Estimated by a model fitted to DFT

We ran estimated DFT-HSE06 on Si-vacancy-assisted migration of Si-site C in diamond-cubic silicon (Fd-3m) (q = -2) and found that its migration barrier is 2.6 eV. When a pair made of a Pd-on-Si substitution and a P-on-Si substitution in 4H-silicon carbide (P6_3mc) is calculated with surrogate DFT-HSE06, the association energy (positive = bound) for P_Si^{+1} + Pd_Si^{-2} ⇌ (P_Si–Pd_Si)^{-1} is 0.92 eV. We ran ML-predicted DFT-HSE06 on Zr on Ga's site next to interstitial Cr in wurtzite GaN (P63mc) and found that its association energy (positive = bound) for Zr_Ga^{+1} + Cr_i^{+3} ⇌ (Zr_Ga–Cr_i)^{+4} is -1.33 eV. We ran ML-estimated DFT-HSE06 on a pair made of a Mg-on-Al substitution and an As-on-Al substitution in α-alumina (R-3c) and found that its association energy (positive = bound) for As_Al^{-2} + Mg_Al^{-1} ⇌ (As_Al–Mg_Al)^{-3} is -0.63 eV. We ran ML-estimated DFT-HSE06 on a pair made of a N-on-O substitution and an Ag-on-Zr substitution in monoclinic zirconia and found that its association energy (positive = bound) for neutral pair from neutral constituents is 3.96 eV. When Bi_i migration in monoclinic hafnium oxide (P2_1/c) (q = +1) is calculated with estimated DFT-r2SCAN, the migration barrier is 2.16 eV. We ran ML-estimated DFT-HSE06 on As on Ga's site next to Hf on Ga's site in β-Ga2O3 (C2/m) and found that its association energy (positive = bound) for As_Ga^{+2} + Hf_Ga^{+1} ⇌ (As_Ga–Hf_Ga)^{+3} is -0.62 eV. We ran estimated DFT-HSE06 on a pair made of Mn in an interstitial position and a Ti-on-Al substitution in wurtzite aluminum nitride (P6_3mc) (remark: shallow levels aren't counted) and found that its (+4/+3) level relative to the valence band maximum is 0.13 eV. We ran surrogate DFT-HSE06 on a pair made of a Te-on-S substitution and a N-on-S substitution in molybdenite (molybdenum disulfide) (P6_3/mmc) and found that its association energy (positive = bound) for EF at the VBM is 0.2 eV. We ran ML-DFT-HSE06 on a pair made of substitutional Zn and substitutional Sn in diamond-cubic germanium (Fd-3m) and found that its association energy (positive = bound) for EF at midgap is -0.08 eV. When Ca on Zr's site next to Cd on Si's site in ZrSiO4 (I41/amd) is calculated with ML-predicted DFT-HSE06, the association energy (positive = bound) for Ca_Zr^{-2} + Cd_Si^{-1} ⇌ (Ca_Zr–Cd_Si)^{-3} is -0.33 eV. When a pair made of a Nb-on-Si substitution and a Nb-on-Si substitution in Si2N2O (disilicon dinitride oxide) (Cmc2_1) is calculated with ML-DFT-HSE06, the association energy (positive = bound) for Nb_Si^{-1} + Nb_Si^{-1} ⇌ (Nb_Si–Nb_Si)^{-2} is 0 eV. We ran surrogate DFT-HSE06 on a pair made of a S-on-O substitution and a B-on-Ge substitution in α-quartz germanium dioxide (remark: shallow levels aren't counted) and found that its (+1/0) level relative to the valence band maximum is 2.41 eV. When Be on Ga's site next to Ti on Ga's site in zinc-blende GaAs (F-43m) is calculated with ML-predicted DFT-HSE06, the association energy (positive = bound) for Be_Ga^{-1} + Ti_Ga^{+1} ⇌ (Be_Ga–Ti_Ga)^{0} is 0.28 eV. We ran surrogate DFT-HSE06 on a pair made of a Sc-on-Ti substitution and a Ni-on-Sr substitution in tetragonal strontium titanate (I4/mcm) (remark: shallow levels aren't counted) and found that its (+1/0) level relative to the valence band maximum is 0.45 eV. We ran surrogate DFT-HSE06 on Nb on La's site next to Ni on La's site in hexagonal La2O3 (P-3m1) (remark: shallow levels aren't counted) and found that its (-2/-3) level's depth below the conduction band minimum is 0.95 eV.